Machine-learning estimates:

an ML model of a learned potential run on a-(Si0.66Ti0.34)O2 finished: density = 2.61 g/cm³
an ML model of a learned potential run on amorphous aluminum strontium silicon oxide (Al0.49Sr0.35Si0.16O1.405) finished: density = 3.39 g/cm³
an ML model of a learned potential run on a-Se-Te-In-Ga (32 at.% Te, 17 at.% In and 12 at.% Ga, balance Se) finished: density = 5.23 g/cm³
an ML model of a learned potential run on a-Se-Si-Sb (29 at.% Si and 13 at.% Sb, balance Se) finished: density = 3.57 g/cm³
an ML model of a learned potential run on a-Al28.9Y14.9O37.1N19.1 finished: density = 3.89 g/cm³
an ML model of a learned potential run on amorphous Y66Si28Ta6 oxynitride with 12% N finished: density = 4.80 g/cm³
an ML model of a learned potential run on amorphous S21Sb24Si7Se48 finished: density = 4.20 g/cm³
an ML model of a learned potential run on amorphous Ge11Ga8Se81 finished: density = 4.15 g/cm³
an ML model of a learned potential run on amorphous magnesium aluminum silicon oxide (Mg0.48Al0.34Si0.18O1.35) finished: density = 2.79 g/cm³
an ML model of a learned potential run on amorphous lanthanum silicon scandium oxide (La0.52Si0.44Sc0.04O1.72) finished: density = 4.72 g/cm³
an ML model of a learned potential run on a-Se-Ge-Ga (12 at.% Ge and 10 at.% Ga, balance Se) finished: density = 4.16 g/cm³
an ML model of a learned potential run on a-S-Sb-Ge (22 at.% Sb and 21 at.% Ge, balance S) finished: density = 3.59 g/cm³